# Approximate values from a learned model for real and hypothetical materials

| Crystal | Theory | Remark | Electron barrier height [eV] |
|---|---|---|---|
| Fm-3m Pt(100) on F-43m TiPtGe(110) | ML-r2SCAN+rVV10 with HSE06 band edges | this method failed a lab check | 1.06 |
| P6/mmm YSi₂(11-20) deposited on R-3m KLuS₂(0001) | ML-r2SCAN+rVV10 with HSE06 band edges | this method failed a lab check | 2.98 |
| P63/mmc Er(10-10) on P3221 SiO2(10-10) | ML-r2SCAN+rVV10 with HSE06 band edges | this method failed a lab check; 4f levels left out | 2.35 |
| P-3m1 Ta₂C(01-11) deposited on Pna2₁ ZnSiN₂(010) | ML-r2SCAN+rVV10 with HSE06 band edges | this method failed a lab check | 1.96 |
| P6₃/mmc V₂AlC(0001) deposited on P4₂/mnm ZnSb₂O₆(101), fit 2 | ML-r2SCAN+rVV10 with HSE06 band edges | this method failed a lab check | -0.43 |
| Pm-3m PrHg(110) deposited on Fd-3m ZnGa₂O₄(111) | ML-r2SCAN+rVV10 with HSE06 band edges | this method failed a lab check; 4f levels left out | 0.09 |
| Pnnm PtGe₂(010) deposited on Cmc2₁ Sr₂Nb₂O₇(010) | ML-r2SCAN+rVV10 with HSE06 band edges | this method failed a lab check | 0.04 |
| Fm-3m Pt(100) deposited on P-3m1 Mg₃Sb₂(0001) | ML-r2SCAN+rVV10 with HSE06 band edges | this method failed a lab check | 0.02 |
| Fd-3m TiW(111) [bcc (111)] on C2/c ZnSiO3(110) | ML-r2SCAN+rVV10 with HSE06 band edges | this method failed a lab check | 1.49 |
| C2/m CoGe(100) on P63/mmc AgCoO2(0001) | ML-r2SCAN+rVV10 with HSE06 band edges | this method failed a lab check | 1.61 |
| Im-3m Fe(100) on R-3m NaInSe2(10-14) | ML-r2SCAN+rVV10 with HSE06 band edges | this method failed a lab check | -0.05 |
| Pm-3m NiAl(110) on I-4 ZnGa2Te4(100) | ML-r2SCAN+rVV10 with HSE06 band edges | this method failed a lab check | 1.04 |